monoclinic C9F12As2O2S in P2_1
functional: ML-r2SCAN+rVV10
hole effective mass: 8.9 m₀

rhombohedral Tl2Si2O5 in R32
functional: ML-DFT (r2SCAN)
hole effective mass: 2.54 m₀

cubic Sc2ZnSnSe5 in F-43m
functional: ML-r2SCAN+rVV10, averaged at 300 K
⟨m_h*⟩: 0.60 m₀

ScGaSn2F14 in P21
functional: ML-r2SCAN+U
hole effective mass: 15.4 m₀